Mg3IrO7 (space group No. 127) by ML-r2SCAN => bulk modulus 135 GPa